Estimates for ideal, clean interfaces

ML-estimated r2SCAN+rVV10 run on Fd-3m Ag2MoO4(110) on Fm-3m PbTe(110) finished: work of separation = 0.87 J/m^2
ML-estimated r2SCAN+rVV10 run on P63/mmc Hf2S(0001) on F-43m TiNiSn(110) (remark: this method failed a lab check: work of separation) finished: work of separation = 3.79 J/m^2
ML-estimated r2SCAN+rVV10 run on chalcopyrite CaGeN2(001) grown on β-Mg2Si(111) finished: work of separation = 1.48 J/m^2
ML-estimated r2SCAN+rVV10 run on Ti-terminated Ti2SC(0001)–titanium aluminide (101) interface (remark: this method has passed no lab check, and failed one on pairs that react) finished: work of separation = 3.9 J/m^2
ML-estimated r2SCAN+rVV10 run on O-terminated PdCoO2(0001)–copper(111) interface (remark: this method has passed no lab check, and failed one on pairs that react) finished: work of separation = 3.05 J/m^2
ML-estimated r2SCAN+rVV10 run on cubic YPd3(110) grown on hexagonal Ti2AlC(0001) finished: work of separation = 4.31 J/m^2
ML-estimated r2SCAN+rVV10 run on baddeleyite-structured hafnium oxide (111)–rhenium(0001) interface (remark: this method failed a lab check: a work of adhesion's change between two substrates) finished: work of separation = 1.51 J/m^2
ML-estimated r2SCAN+rVV10 run on α-W(110) grown on cubic scandium arsenide (100) finished: work of separation = 2.83 J/m^2
ML-estimated r2SCAN+rVV10 run on hexagonal tantalum diboride (0001) grown on tetragonal dihafnium silicide (101) finished: work of separation = 4.41 J/m^2
ML-estimated r2SCAN+rVV10 run on tetragonal silver tetrafluoroaurate (110) grown on cubic zinc sulfide (110) finished: work of separation = 0.61 J/m^2
ML-estimated r2SCAN+rVV10 run on hexagonal molybdenum mononitride (11-20) grown on rhombohedral La4Ti3O12(0001) (remark: this method failed a lab check: work of separation) finished: work of separation = 2.37 J/m^2
ML-estimated r2SCAN+rVV10 run on matlockite-type neodymium oxychloride (001) grown on hexagonal lanthanum fluoride selenide (10-14) finished: work of separation = 0.64 J/m^2
ML-estimated r2SCAN+rVV10 run on hexagonal niobium nitride (10-11) grown on tetragonal cobalt distannide (100) finished: work of separation = 2.53 J/m^2
ML-estimated r2SCAN+rVV10 run on hexagonal ruthenium(10-11) grown on orthorhombic BaPdS2(010) (remark: this method failed a lab check: work of separation) finished: work of separation = 2.13 J/m^2
ML-estimated r2SCAN+rVV10 run on trigonal silicon ditelluride (0001) grown on cubic TiIr3(100) finished: work of separation = 3.06 J/m^2
ML-estimated r2SCAN+rVV10 run on cubic Mo3Ga(100) grown on tantalum nitride (11-20) [P-6m2] finished: work of separation = 4.96 J/m^2
ML-estimated r2SCAN+rVV10 run on R-3m RbTmS2(10-11) on P63mc PbI2(0001) finished: work of separation = 0.21 J/m^2
ML-estimated r2SCAN+rVV10 run on hexagonal vanadium aluminum carbide (0001) grown on cubic beryllium selenide (110) (remark: this method failed a lab check: work of separation) finished: work of separation = 2.16 J/m^2
ML-estimated r2SCAN+rVV10 run on cubic PtSn2(110) grown on cubic LuRh2(111) finished: work of separation = 2.67 J/m^2
ML-estimated r2SCAN+rVV10 run on orthorhombic nickel monosilicide (111) grown on α-Tl(0001) finished: work of separation = 1.8 J/m^2
ML-estimated r2SCAN+rVV10 run on tetragonal tantalum arsenide (103) grown on delafossite PtCoO2(01-12) finished: work of separation = 1.59 J/m^2
ML-estimated r2SCAN+rVV10 run on rhombohedral nickel carbide (10-14) grown on silicon carbide (100) [F-43m] (remark: this method failed a lab check: work of separation) finished: work of separation = 5.47 J/m^2
ML-estimated r2SCAN+rVV10 run on Im-3m Mo(111) on Pna21 CdP2(100) (remark: this method failed a lab check: work of separation) finished: work of separation = 2.34 J/m^2
ML-estimated r2SCAN+rVV10 run on tetragonal Nb4N5(100) grown on hexagonal rhenium(10-11) finished: work of separation = 3.5 J/m^2
ML-estimated r2SCAN+rVV10 run on tantalum nitride (10-10) [P-62m] grown on B1 sodium iodide (100) (remark: this method failed a lab check: work of separation) finished: work of separation = 0.81 J/m^2
ML-estimated r2SCAN+rVV10 run on hexagonal neodymium oxide (0001) grown on rhombohedral RbHoO2(0001) finished: work of separation = 0.21 J/m^2
ML-estimated r2SCAN+rVV10 run on cubic TmAu(110) grown on rhombohedral Pt2Te3(0001) finished: work of separation = 1.63 J/m^2
ML-estimated r2SCAN+rVV10 run on rhombohedral LiPb(11-20) grown on rhombohedral cadmium cyanamide (11-20) (remark: this method failed a lab check: work of separation) finished: work of separation = 1 J/m^2
ML-estimated r2SCAN+rVV10 run on cubic niobium-tin(110) grown on cubic TiRu(110) finished: work of separation = 4.76 J/m^2
ML-estimated r2SCAN+rVV10 run on F-43m ZnSe(110) on R-3 CaPtF6(01-12) finished: work of separation = 0.54 J/m^2
ML-estimated r2SCAN+rVV10 run on Fm-3m Al(100) on C2/m MgMoO4(110) (remark: this method failed a lab check: work of separation) finished: work of separation = 0.36 J/m^2
ML-estimated r2SCAN+rVV10 run on potassium bromide (001)–gold(001) interface (remark: this method failed a lab check: a work of adhesion's change between two substrates) finished: work of separation = 0.48 J/m^2